Machine-learning estimates, not calculations

P63/mmc PtSn(10-11) on P63/mmc Lu(0001)
functional: surrogate r2SCAN+rVV10
separation work: 3.83 J m-2

P-4m2 AlInAs2(100) [zincblende (110)] on P2/c ScTaO4(110)
functional: surrogate r2SCAN+rVV10
separation work: 0.9 J m-2

AlInN2(100) [wurtzite (11-20)] on a perovskite CaSnO3(010) substrate
functional: surrogate r2SCAN+rVV10
separation work: 3.14 J m-2

RuGe(100) on a Cs2PtCl6(100) substrate
functional: surrogate r2SCAN+rVV10
separation work: 0.37 J m-2

Pt2Ge(10-11) on a Ca3SnO(110) substrate
functional: surrogate r2SCAN+rVV10
remark: this method failed a lab check: work of separation
separation work: 2.49 J m-2

LaPb3(111) on a SrGa2Te4(110) substrate
functional: surrogate r2SCAN+rVV10
remark: this method failed a lab check: work of separation
separation work: 0.84 J m-2

Ho(0001) on an Y5Ge3(10-10) substrate
functional: surrogate r2SCAN+rVV10
separation work: 2.49 J m-2

ZrN(100) on a KErTe2(0001) substrate
functional: surrogate r2SCAN+rVV10
remark: this method failed a lab check: work of separation
separation work: 0.23 J m-2

Pm-3m YbIn(110) on Pm-3m YZn(110)
functional: surrogate r2SCAN+rVV10
separation work: 1.91 J m-2

Cmc21 Si2N2O(010) on Pnma Ca2Ge(100)
functional: surrogate r2SCAN+rVV10
separation work: 2.5 J m-2

P-43m Cu3TaTe4(100) on Pbca PdSe2(001)
functional: surrogate r2SCAN+rVV10
separation work: 0.61 J m-2

Pm-3m Sc3InN(100) on Fm-3m NaCl(100)
functional: surrogate r2SCAN+rVV10
remark: this method failed a lab check: work of separation
separation work: 0.42 J m-2